ML-r2SCAN+rVV10 gives 1L GaS on a Pb(110) electrode an unrelaxed work of separation W_sep of 0.28 J/m^2.

ML-r2SCAN+rVV10 predicts that RbNdS₂ [R3̄m] (evaluated at temperature T = 300 K) has an isotopically pure lattice thermal conductivity of 3.9 W/m-K.